ML-DFT (r2SCAN) predicts that a (-211)-oriented surface of Cr1 Cs4 F12 Fe1 Li2 (space group P-1) has a surface formation energy of 0.30 J m-2.